Estimates for ideal, clean interfaces

## SrTl(100) (Pm$\bar{3}$m)/YIr$_{2}$(100) (Fd$\bar{3}$m)
estimated r2SCAN+rVV10 results
ideal work of separation (W$_{sep}$): 2.42 J/m²

## ZrNi$_{3}$(10$\bar{1}$1) (P6$_{3}$/mmc)/Ho(0001) (P6$_{3}$/mmc)
estimated r2SCAN+rVV10 results
ideal work of separation (W$_{sep}$): 4.05 J/m²

## Fm-3m CaSe(100) on F-43m VFeSb(110)
estimated r2SCAN+rVV10 results
ideal work of separation (W$_{sep}$): 0.86 J/m²

## Ag$_{2}$BaSnS$_{4}$(001) (I222)/RbCaF$_{3}$(100) (Pm$\bar{3}$m)
estimated r2SCAN+rVV10 results
ideal work of separation (W$_{sep}$): 0.39 J/m²